Values estimated by a neural network for possibly hypothetical materials (not calculations)

Task: estimate the ML-r2SCAN+rVV10 result for Ir(001) on B2O3(01−11) (trigonal boria structure) (remark: this method failed a lab check).
Answer: interfacial cleavage energy 0.50 J m-2

Task: estimate the ML-r2SCAN+rVV10 result for V(110) on N-ended Ta2N(−12−11) (ε-Fe2N structure) (remark: this method failed a lab check).
Answer: interfacial cleavage energy 4.69 J m-2